Values estimated by a neural network for known or invented materials:

Q: What does an ML model of a learned potential give for amorphous S55Ta45 oxynitride with 13% N?
A: The mass density ρ_m is 4.79 g/cm^3.

Task: estimate the ML-DFT-r2SCAN result for amorphous B79N15Si6 oxide (remark: a learned potential made the glass).
Answer: static relative permittivity ε_r 4.01

Q: What does ML-r²SCAN+rVV10 with HSE06 band edges give for monolayer SnO on Ca2N (remark: this method failed a lab check)?
A: The electron barrier height is 1.60 eV.

Task: estimate the ML model of a learned potential result for non-crystalline S29Te24Si21Sb20Ga6.
Answer: mass density ρ_m 3.82 g/cm^3

Task: estimate the ML-r²SCAN with HSE06 band edges result for the CuS2/SiGe(001) interface (remark: this method failed a lab check).
Answer: electron barrier height 0.40 eV

Q: What does ML-DFT-r2SCAN give for InNb3O9 (P31m)?
A: The estimated bandgap is 3.22 eV.

Q: What does ML-r²SCAN+rVV10 give for ScZn3Ag4Sb15Se11 (P-3m1)?
A: The enthalpy of formation is -0.30 eV per atom.

Task: estimate the ML-r²SCAN+rVV10 result for cubic Li2Se(111)/cubic YN(100) (remark: this method failed a lab check).
Answer: separation work 0.62 J/m^2

Q: What does ML-DFT-HSE06 give for a native Ni interstitial (Ni_i) in MgNi7O8 (Cm) (remark: further charges may be stable)?
A: The donor level (+1/0) above E_v is 2.96 eV.

Task: estimate the ML-r²SCAN+rVV10 with HSE06 band edges result for tetragonal WSi2(001) deposited on rhombohedral InGaZnO4(11-20) (remark: this method failed a lab check).
Answer: electron barrier height -0.13 eV

Task: estimate the ML-DFT-r2SCAN result for the (111) surface plane of Ta3Mo (P4/mmm).
Answer: workfunction 4.31 eV

Task: estimate the ML-DFT-r2SCAN result for Re3TcMo2W2 (R3m).
Answer: modulus of rigidity 136 GPa